Properties predicted by machine learning for materials that may not exist (not first-principles results)

[ML-r2SCAN with hybrid band edges] amorphous Ge0.7Al0.3O1.85 on GaN (remark: a learned potential made the glass; this method failed a lab check): CBO (Ge0.7Al0.3O1.85 relative to GaN) = 1.46 eV
[ML-r2SCAN with hybrid band edges] a-Nb0.9Zr0.1O2.45/1L-MoSe2 stack (remark: a learned potential made the glass; this method failed a lab check): CBO (Nb0.9Zr0.1O2.45 relative to MoSe2) = -0.05 eV
[ML-r2SCAN with hybrid band edges] a-Tm0.9Ga0.1O1.5/4H-SiC stack (remark: a learned potential made the glass; this method failed a lab check; 4f levels left out): CBO (Tm0.9Ga0.1O1.5 relative to 4H-SiC) = -0.05 eV
[ML-r2SCAN with hybrid band edges] a-Ca0.6Si0.4O1.02N0.25/3C-SiC stack (remark: a learned potential made the glass; this method failed a lab check): CBO (Ca0.6Si0.4O1.02N0.25 relative to 3C-SiC) = 2.68 eV
[ML-r2SCAN with hybrid band edges] amorphous Ti0.6Ta0.4O2.2 on GaAs (remark: a learned potential made the glass; this method failed a lab check): CBO (Ti0.6Ta0.4O2.2 relative to GaAs) = 0.80 eV
[ML-r2SCAN with hybrid band edges] a-Tm0.5Ti0.5O1.07N0.46/1L-WS2 stack (remark: a learned potential made the glass; this method failed a lab check; 4f levels left out): CBO (Tm0.5Ti0.5O1.07N0.46 relative to WS2) = 1.33 eV
[ML-r2SCAN with hybrid band edges] amorphous Ti1O1.45N0.36 on Ga2AsP (remark: a learned potential made the glass; this method failed a lab check): CBO (Ti1O1.45N0.36 relative to Ga2AsP) = -0.09 eV
[ML-r2SCAN with hybrid band edges] a-BO1.09P0.27/1L-MoS2 stack (remark: a learned potential made the glass; this method failed a lab check): CBO (B1O1.09P0.27 relative to MoS2) = 3.07 eV